Machine-learning estimates, not calculations

Crystal & Space group & System & Functional & Result \\
\hline
α-Al2O3 & - & Fe_Al-Ge_Al complex & estimated HSE06 & energy released by the reaction Fe_Al(-2) + Ge_Al(-2) → Fe_Al–Ge_Al(-4) -0.55 eV \\
2H-WSe2 & - & substitutional Re on the W sublattice paired with an extra, interstitial Be atom & surrogate HSE06 & binding energy associated with Re_W(0) + Be_i(0) → Re_W–Be_i(0) 0.46 eV \\
3C-SiC & - & Al occupying one Si site with the Pd_Si substitutional defect as its nearest neighbour & estimated HSE06 & neutral binding energy 0.5 eV \\
monoclinic HfO2 & - & nearest-neighbour pair of a single Ba atom replacing Hf and As at a site normally held by O & ML-estimated HSE06 & binding energy (positive if they attract) (As_O(-1) + Ba_Hf(-2) → As_O–Ba_Hf(-3)) -0.14 eV \\
HfZrO4 & Pc & empty Zr lattice site as a nearest neighbour of Mg on the Hf sublattice, an ordered alloy & ML-predicted HSE06 & binding energy (positive if they attract) (Mg_Hf(-2) + v_Zr(-1) → Mg_Hf–v_Zr(-3)) 0.24 eV \\
alpha-quartz GeO2 & P3121 & Mn_Ge-H_i pair & ML-HSE06 & fixed-charge binding energy (q = +2) -0.64 eV \\
2H-WS2 & P63/mmc & substitutional Cd on the W site and the S vacancy side by side & estimated HSE06 & reaction energy gain for Cd_W(-2) + v_S(0) → Cd_W–v_S(-2) 0.82 eV \\
β-Si3N4 & P63/m & complex of the Ti-on-Si substitution and Ti at a site normally held by Si at nearest-neighbour separation & ML-estimated HSE06 & binding energy of the neutral pair 0.09 eV \\
α-SnO & - & Lu_Sn-Be_i complex & surrogate HSE06 & binding energy in the neutral charge state 1.39 eV \\
bixbyite In2O3 & Ia-3 & Al on the In sublattice adjacent to Re occupying one In site & ML-predicted HSE06 & neutral-state association energy 0.09 eV \\
wurtzite GaN & P63mc & one P atom in place of a host Ga atom directly beside one Li atom in an interstitial position & estimated HSE06 & binding energy (positive if they attract) (between neutral defects) 0.58 eV \\
zinc-blende GaAs & F-43m & interstitial Mn beside Se replacing an As atom & ML-estimated HSE06 & binding energy of the complex formed via Se_As(+1) + Mn_i(0) → Se_As–Mn_i(+1) 0.1 eV \\